Estimated by a model fitted to DFT

With ML-predicted r2SCAN+rVV10, we obtain for Ga(010) deposited on BiOCl(001) (matlockite type) (remark: this method failed a lab check: a work of adhesion's change between two substrates) a work of separation of 0.32 J/m².
With ML-predicted r2SCAN+rVV10, we obtain for Chevrel-phase Mo3Te4(10-11) grown on cubic SrO(100) (remark: this method failed a lab check: work of separation) a work of separation of 0.61 J/m².
Calculations on tetragonal Pt2Si(100) grown on tetragonal WSi2(001) with ML-predicted r2SCAN+rVV10 yield a work of separation of 3.06 J/m².
With ML-predicted r2SCAN+rVV10, we obtain for Zr(0001) on Mo-ended SrMoO3(001) (cubic perovskite structure) (remark: this method has passed no lab check, and failed one on pairs that react) a work of separation of 3.74 J/m².
Calculations on cubic TiN(100) grown on orthorhombic KCuO2(010) with ML-predicted r2SCAN+rVV10 (remark: this method failed a lab check: work of separation) yield a work of separation of 0.26 J/m².
Calculations on hexagonal AlN(11-20) grown on rhombohedral RhF3(01-12) with ML-predicted r2SCAN+rVV10 yield a work of separation of 2.59 J/m².
With ML-predicted r2SCAN+rVV10, we obtain for rhombohedral NaN3(01-12) grown on orthorhombic AlInN2(100) [wurtzite (11-20)] a work of separation of 0.74 J/m².
Calculations on F-43m ScPdSb(110) on P42/ncm AuI(001) with ML-predicted r2SCAN+rVV10 yield a work of separation of 0.69 J/m².
Calculations on orthorhombic Nb2C(100) grown on body-centered cubic Na(110) with ML-predicted r2SCAN+rVV10 yield a work of separation of 1.21 J/m².
With ML-predicted r2SCAN+rVV10, we obtain for layered hexagonal MgMoN2(0001) grown on orthorhombic Ag2SeO4(001) a work of separation of 1.8 J/m².
With ML-predicted r2SCAN+rVV10, we obtain for tetragonal AgGaS2(110) grown on tetragonal PtS(110) a work of separation of 0.84 J/m².
With ML-predicted r2SCAN+rVV10, we obtain for sulvanite-type Cu3TaTe4(100) grown on cubic Ge(110) a work of separation of 0.81 J/m².
Calculations on tetragonal TaRu(110) grown on cubic ZnGa2O4(100) with ML-predicted r2SCAN+rVV10 (remark: this method failed a lab check: work of separation) yield a work of separation of 3.28 J/m².
Calculations on anti-ThCr2Si2-type Gd2BiO2(101) grown on pyroxene-type BiGaO3(001) with ML-predicted r2SCAN+rVV10 (remark: this method failed a lab check: work of separation) yield a work of separation of 1.36 J/m².
With ML-predicted r2SCAN+rVV10, we obtain for tetragonal ZnSiAs2(100) grown on cubic AlAs(100) a work of separation of 2.5 J/m².
With ML-predicted r2SCAN+rVV10, we obtain for rutile-type RuO2(110) grown on B2 NdZn(110) a work of separation of 3.88 J/m².
Calculations on R-3m CuAlO2(01-12) on I-42m Cu2CdGeSe4(001) with ML-predicted r2SCAN+rVV10 yield a work of separation of 0.59 J/m².
Calculations on rhombohedral perovskite LaCuO3(01-12) grown on chalcopyrite CaGeN2(100) with ML-predicted r2SCAN+rVV10 (remark: this method failed a lab check: work of separation) yield a work of separation of 2.89 J/m².
With ML-predicted r2SCAN+rVV10, we obtain for cubic YB6(111) grown on cubic Fe(110) a work of separation of 3.22 J/m².
With ML-predicted r2SCAN+rVV10, we obtain for orthorhombic AuSn4(010) grown on rhombohedral TlBiTe2(10-14) (remark: this method failed a lab check: work of separation) a work of separation of 0.58 J/m².
With ML-predicted r2SCAN+rVV10, we obtain for Re(0001) deposited on Al-terminated Ti2AlN(0001) (211 MAX type) (remark: this method has passed no lab check, and failed one on pairs that react) a work of separation of 3.98 J/m².
Calculations on Fm-3m Ag(110) on Fm-3m Li3Sb(110) with ML-predicted r2SCAN+rVV10 (remark: this method failed a lab check: work of separation) yield a work of separation of 1.25 J/m².
Calculations on tetragonal TiAlN2(001) [rock salt (100)] grown on cubic CoSi2(110) with ML-predicted r2SCAN+rVV10 yield a work of separation of 2.49 J/m².
With ML-predicted r2SCAN+rVV10, we obtain for body-centered cubic Na(100) grown on hexagonal NiAs(10-10) a work of separation of 1.46 J/m².
Calculations on cubic Ca(100) grown on fcc Cu(100) with ML-predicted r2SCAN+rVV10 yield a work of separation of 1.96 J/m².
Calculations on α-Ga(001) grown on tetragonal CuGaS2(110) with ML-predicted r2SCAN+rVV10 (remark: this method failed a lab check: work of separation) yield a work of separation of 0.64 J/m².
Calculations on trigonal ZrSe2(0001) grown on trigonal CaI2(0001) with ML-predicted r2SCAN+rVV10 yield a work of separation of 0.19 J/m².
Calculations on hexagonal Hf5Ge3(10-10) grown on D8m V5Si3(110) with ML-predicted r2SCAN+rVV10 yield a work of separation of 4.22 J/m².
With ML-predicted r2SCAN+rVV10, we obtain for F-43m TaRuSb(110) on P-1 In4Sn3O12(001) a work of separation of 2.38 J/m².
Calculations on NaCl-type InTe(100) grown on hexagonal WC(10-10) with ML-predicted r2SCAN+rVV10 yield a work of separation of 1.14 J/m².
Calculations on AlB2-type ThNi2(10-11) grown on hexagonal NbAu2(10-10) with ML-predicted r2SCAN+rVV10 yield a work of separation of 3.78 J/m².
With ML-predicted r2SCAN+rVV10, we obtain for hexagonal Pt2B(0001) grown on NaCl-type ThSe(100) a work of separation of 2.93 J/m².